Fm-3m Ag(111) on P21/c Ca3P14(010); ML-r2SCAN+rVV10 with HSE06 band edges (remark: this method failed a lab check); p-type Schottky barrier height: 1.56 eV
Fm-3m Au(100) on R-3c CaCO3(10-14); ML-r2SCAN+rVV10 with HSE06 band edges (remark: this method failed a lab check); p-type Schottky barrier height: 3.03 eV
Pnma TiSi(210) on R-3m Sb2Te3(0001); ML-r2SCAN+rVV10 with HSE06 band edges (remark: this method failed a lab check); p-type Schottky barrier height: 0.42 eV
Co2FeGa(100) on BaPdS2(110); ML-r2SCAN+rVV10 with HSE06 band edges (remark: this method failed a lab check); p-type Schottky barrier height: 1.11 eV
RuAl(110) on Rb2CaH4(001); ML-r2SCAN+rVV10 with HSE06 band edges (remark: this method failed a lab check); p-type Schottky barrier height: 3.43 eV
TaTe4(110) on Zn2SnO4(001) [spinel (100)]; ML-r2SCAN+rVV10 with HSE06 band edges (remark: this method failed a lab check); p-type Schottky barrier height: 2.43 eV
Ta3Al2C(100) on Al2TiO5(011); ML-r2SCAN+rVV10 with HSE06 band edges (remark: this method failed a lab check); p-type Schottky barrier height: 4.15 eV
Au(111) on Bi2Sn2O7(110); ML-r2SCAN+rVV10 with HSE06 band edges (remark: this method failed a lab check); p-type Schottky barrier height: 2.31 eV
Nb3Te4(11-20) on rhombohedral BaTiO3(11-20); ML-r2SCAN+rVV10 with HSE06 band edges (remark: this method failed a lab check); p-type Schottky barrier height: 3.40 eV
F-43m NiMnSb(100) on Cm B4C(010); ML-r2SCAN+rVV10 with HSE06 band edges (remark: this method failed a lab check); p-type Schottky barrier height: 1.48 eV
SrGa4(112) on BiAlO3(11-20); ML-r2SCAN+rVV10 with HSE06 band edges (remark: this method failed a lab check); p-type Schottky barrier height: 3.06 eV
WC(10-11) on tetragonal BaTiO3(110); ML-r2SCAN+rVV10 with HSE06 band edges (remark: this method failed a lab check); p-type Schottky barrier height: 3.21 eV
RuAl(110) on KPrTe2(0001), lattice match 3; ML-r2SCAN+rVV10 with HSE06 band edges (remark: this method failed a lab check; 4f levels left out); p-type Schottky barrier height: -0.13 eV
PrMg(100) on Hf2N2S(01-11); ML-r2SCAN+rVV10 with HSE06 band edges (remark: this method failed a lab check; 4f levels left out); p-type Schottky barrier height: 1.69 eV
Ta3AlC2(0001) on hexagonal MoTe2(0001); ML-r2SCAN+rVV10 with HSE06 band edges (remark: this method failed a lab check); p-type Schottky barrier height: 0.84 eV
LiTl(100) on ZnB2Se4(001) (I-4); ML-r2SCAN+rVV10 with HSE06 band edges (remark: this method failed a lab check); p-type Schottky barrier height: 1.61 eV
In(101) on SrZn2As2(0001); ML-r2SCAN+rVV10 with HSE06 band edges (remark: this method failed a lab check); p-type Schottky barrier height: 0.34 eV
Cu3Al(100) on Cu2SiSe3(010); ML-r2SCAN+rVV10 with HSE06 band edges (remark: this method failed a lab check); p-type Schottky barrier height: 0.79 eV
Cmcm TaB(010) on F-43m TaRuSb(100); ML-r2SCAN+rVV10 with HSE06 band edges (remark: this method failed a lab check); p-type Schottky barrier height: 0.68 eV
P4/mbm YB4(110) on P2/c InTaO4(110); ML-r2SCAN+rVV10 with HSE06 band edges (remark: this method failed a lab check); p-type Schottky barrier height: 4.28 eV
In(101) on SrCeN2(10-14); ML-r2SCAN+rVV10 with HSE06 band edges (remark: this method failed a lab check); p-type Schottky barrier height: 1.57 eV
Bi(01-12) on Cu2WS4(001); ML-r2SCAN+rVV10 with HSE06 band edges (remark: this method failed a lab check); p-type Schottky barrier height: 1.93 eV
ErSb(100) on In2Se3(10-10); ML-r2SCAN+rVV10 with HSE06 band edges (remark: this method failed a lab check; 4f levels left out); p-type Schottky barrier height: 1.41 eV
FeNi3(110) on CaMg2As2(0001), lattice match 2; ML-r2SCAN+rVV10 with HSE06 band edges (remark: this method failed a lab check); p-type Schottky barrier height: 1.07 eV